* triclinic RbH2S3 (#1): ML-r2SCAN+rVV10 predicted E_gap 2.41 eV